Surrogate-model predictions for materials that may not exist.

Formula & Space group & System & Method & Remark & Result \\
\hline
Si–Ta–O–N glass (28.8 at.% Si, 5.9 at.% Ta, 51.6 at.% O and 13.7 at.% N) & - & - & ML-r2SCAN+rVV10 & a learned potential made the glass & density (d) 3.52 g/cm^3 \\
MgPt$_{5}$Al$_{2}$ & I4/mmm & - & ML-r²SCAN & - & shear modulus 91 GPa \\
Ba$_{16}$LaAg$_{8}$Sc$_{7}$O$_{32}$ & Pm & - & ML-r²SCAN & - & optical permittivity ε$_{opt}$ 4.40 \\
In$_{0.1875}$Al$_{0.5}$Ga$_{0.3125}$Sb/GaPSb (Sb fraction 0.875), (001) orientation, at the in-plane lattice constant of In$_{0.6875}$Al$_{0.3125}$As & - & - & ML-HSE06 with spin–orbit coupling & this method failed a lab check & ΔE$_{c}$ (second layer relative to the first layer) -0.22 eV \\
Sc$_{3}$SbFe$_{8}$ & P3m1 & - & ML-r²SCAN & - & estimated bandgap 0.00 eV \\
La$_{15}$Co$_{6}$Ge$_{20}$Mo$_{4}$Pt$_{10}$ & Immm & single Co ↔ Pt site swap, charge: 0 & ML-r²SCAN & - & total energy change on exchanging the positions of two nearby atoms 0.02 eV \\
NaInTe$_{2}$ & Pna2$_{1}$ & - & ML-r²SCAN & - & r2SCAN electronic dielectric constant 5.67 \\
amorphous Dy0.6Hf0.4O1.7 on 4H-SiC & - & - & ML-r2SCAN with hybrid band edges & a learned potential made the glass; this method failed a lab check; 4f levels left out & CBO (insulator minus the semiconductor) 0.30 eV \\
RhIrSi$_{2}$P(100) & I4mm & - & ML-GGA-PBEsol & - & surface energy γ 1.30 J/m² \\
wurtz-stannite Cu$_{2}$HgSiS$_{4}$(010) & - & - & ML-r2SCAN+rVV10 & - & ionisation energy 5.29 eV \\
NiAl(110) on top of LaScO$_{3}$(010) (orthorhombic perovskite structure) & - & - & ML-r2SCAN+rVV10 & this method failed a lab check & W$_{sep}$ 1.48 J/m² \\
monolayer HfSe2 on IrO2(110) & - & - & ML-r2SCAN+rVV10 & - & unrelaxed W$_{sep}$ 0.39 J/m² \\
copper aluminum diselenide & I-42d & substitutional iodine on the selenium site, defect formation energy minimized over growth conditions & ML-r2SCAN with HSE06 band edges & further charges may be stable & formation energy ΔE$_{f}$ with the Fermi level at the center of the bandgap 1.69 eV \\
monoclinic B$_{4}$C(010)/antiperovskite K$_{3}$AuO(100) interface & - & - & ML-r2SCAN+rVV10 & this method failed a lab check & W$_{sep}$ 2.02 J/m² \\
BaMgSiSe$_{4}$ & P2/c & - & ML-r²SCAN & - & estimated bandgap 2.63 eV \\
La$_{2}$Pt$_{3}$GaAl$_{4}$ & P-4m2 & - & ML-r²SCAN & - & plasma energy 4.19 eV \\